Calculated results with some random noise added

[approximate HSE06] sapphire (Al2O3), complex of lanthanum at an aluminum site and an oxygen interstitial: transition level above valence band (+2/+1) = 0.73 eV
[approximate HSE06] low quartz (SiO2), substitutional B on the Si site in the first coordination shell of Mg on the Si sublattice (remark: B_Si–Mg_Si(-3) may not be converged): ε(-2/-3) − E_V = 5.07 eV
[approximate HSE06] HfZrO4 (Pc), aluminum substituting for zirconium next to titanium substituting for hafnium, an ordered alloy: E(-2/-3) − E_VBM = 5.12 eV
[approximate HSE06] 4H-SiC, missing carbon atom: thermodynamic charge transition level (+1/0) from the valence band = 1.67 eV
[approximate HSE06] wurtzite GaN, complex of Sn at a site normally held by Ga and a vacancy on the Ga sublattice at nearest-neighbour separation: ε(-1/-2) above the valence band maximum = 1.74 eV
[approximate HSE06] monoclinic Ga2O3, Li on Ga's site next to Si on Ga's site: position of the +1/0 level above the VBM = 0.81 eV
[approximate HSE06] rutile SnO2, complex of a vacancy on the Sn sublattice and an extra H atom between lattice sites at nearest-neighbour separation (remark: the host may rearrange around v_Sn–H_i(0); v_Sn–H_i can rearrange into a lower defect): 0/-2 thermodynamic level (from VBM) = 2.05 eV
[approximate HSE06] ferroelectric orthorhombic HfO2, complex of a Mg_Hf substitution and a missing O atom: (0/-1) level measured from the valence band maximum = 4.47 eV